Estimated by a model fitted to DFT

When P63/mmc Dy(0001) on P213 FeSi(100) is calculated with ML-predicted r2SCAN+rVV10 (remark: this method failed a lab check: work of separation), the work of separation is 3.77 J/m2.
When Ia-3d Y3Al5O12(110) on I-42d AgAlS2(101) is calculated with ML-predicted r2SCAN+rVV10, the work of separation is 1.34 J/m2.
We ran ML-predicted r2SCAN+rVV10 on CuGaS₂(110) (I-42d)/Ta₃N₅(001) (Cmcm) and found that its work of separation is 1.47 J/m2.
When TaC(100) (Fm-3m)/PbS(111) (Fm-3m) is calculated with ML-predicted r2SCAN+rVV10 (remark: this method failed a lab check: work of separation), the work of separation is 0.58 J/m2.
We ran ML-predicted r2SCAN+rVV10 on Pt₃Si(10-1) (C2/m)/CdTe(110) (F-43m) (remark: this method failed a lab check: work of separation) and found that its work of separation is 1.23 J/m2.
When NbTe₂(20-1) (C2/m)/Fe₄N(111) (Pm-3m) is calculated with ML-predicted r2SCAN+rVV10, the work of separation is 1.83 J/m2.
We ran ML-predicted r2SCAN+rVV10 on Pm-3m Ti3AlN(100) on Fm-3m Au(100) and found that its work of separation is 3.81 J/m2.
We ran ML-predicted r2SCAN+rVV10 on Ni(001) on CaMoO4(112) (scheelite structure) (remark: this method failed a lab check: a work of adhesion's change between two substrates) and found that its work of separation is 1.18 J/m2.
We ran ML-predicted r2SCAN+rVV10 on RuAl(110) (Pm-3m)/BiOF(001) (P4/nmm) (remark: this method failed a lab check: work of separation) and found that its work of separation is 0.88 J/m2.
When Nb₅Te₄(110) (I4/m)/Mo₃B₂(110) (P4/mbm) is calculated with ML-predicted r2SCAN+rVV10, the work of separation is 2.33 J/m2.
We ran ML-predicted r2SCAN+rVV10 on P63/mmc AuSn(10-11) on P63/mmc AlTi4N3(0001) and found that its work of separation is 3.39 J/m2.
We ran ML-predicted r2SCAN+rVV10 on Re(0001) (P6₃/mmc)/SrTl(111) (Pm-3m) and found that its work of separation is 2.29 J/m2.
We ran ML-predicted r2SCAN+rVV10 on P4/nmm CaHCl(001) on P-3m1 CaZn2P2(10-11) and found that its work of separation is 0.3 J/m2.
We ran ML-predicted r2SCAN+rVV10 on ScPt₃(110) (Pm-3m)/InTe(110) (Fm-3m) and found that its work of separation is 2.6 J/m2.
When IrO₂(100) (P4₂/mnm)/RuO₂(110) (P4₂/mnm) is calculated with ML-predicted r2SCAN+rVV10, the work of separation is 1.3 J/m2.
When KAs(010) (P2₁2₁2₁)/HfSiO₄(100) (I4₁/amd) is calculated with ML-predicted r2SCAN+rVV10, the work of separation is 0.55 J/m2.
We ran ML-predicted r2SCAN+rVV10 on NbN(10-10) (P-6m2)/WN(0001) (P-6m2) and found that its work of separation is 4.01 J/m2.
When BaNbO₃(100) (Pm-3m)/SrSe(100) (Fm-3m) is calculated with ML-predicted r2SCAN+rVV10 (remark: this method failed a lab check: work of separation), the work of separation is 0.76 J/m2.
When Cu(111) (Fm-3m)/Al₄C₃(0001) (R-3m) is calculated with ML-predicted r2SCAN+rVV10 (remark: this method failed a lab check: work of separation), the work of separation is 1.63 J/m2.
When Y₄C₅(110) (Pbam)/PbTe(110) (Fm-3m) is calculated with ML-predicted r2SCAN+rVV10 (remark: this method failed a lab check: work of separation), the work of separation is 1.02 J/m2.
When Nb₃Ge(100) (Pm-3n)/BN(100) (F-43m) is calculated with ML-predicted r2SCAN+rVV10 (remark: this method failed a lab check: work of separation), the work of separation is 4.12 J/m2.
We ran ML-predicted r2SCAN+rVV10 on Pnma SrCaSn(100) on R-3m CaCN2(01-12) and found that its work of separation is 0.7 J/m2.
When YGe₃(010) (Cmcm)/MoC(10-10) (P-6m2) is calculated with ML-predicted r2SCAN+rVV10, the work of separation is 3.38 J/m2.
We ran ML-predicted r2SCAN+rVV10 on Pnma CoB(110) on Pnma LaRhO3(001) (remark: this method failed a lab check: work of separation) and found that its work of separation is 3.27 J/m2.
We ran ML-predicted r2SCAN+rVV10 on TiC(100) (Fm-3m)/OsP₂(101) (Pnnm) (remark: this method failed a lab check: work of separation) and found that its work of separation is 2.89 J/m2.
We ran ML-predicted r2SCAN+rVV10 on Ge(110) (Fd-3m)/Ba₃P₄(010) (Fdd2) and found that its work of separation is 1.14 J/m2.
We ran ML-predicted r2SCAN+rVV10 on Sr(10-11) (P6₃/mmc)/TbAs(100) (Fm-3m) and found that its work of separation is 1.37 J/m2.
We ran ML-predicted r2SCAN+rVV10 on Zr(10-10) (P6₃/mmc)/Ni₃B(001) (Pnma) and found that its work of separation is 5.72 J/m2.
When Ir₂P(100) (Fm-3m)/Ru₅Si₃(010) (Pbam) is calculated with ML-predicted r2SCAN+rVV10, the work of separation is 4.96 J/m2.
When P-3m1 PtTe2(0001) on Pm-3m PdCu3(100) is calculated with ML-predicted r2SCAN+rVV10, the work of separation is 1.65 J/m2.
We ran ML-predicted r2SCAN+rVV10 on P6/mmm YSi2(11-20) on R-3m CdCN2(01-12) (remark: this method failed a lab check: work of separation) and found that its work of separation is 0.91 J/m2.
When Rh(100) (Fm-3m)/Ti₂GaC(0001) (P6₃/mmc) is calculated with ML-predicted r2SCAN+rVV10, the work of separation is 6.42 J/m2.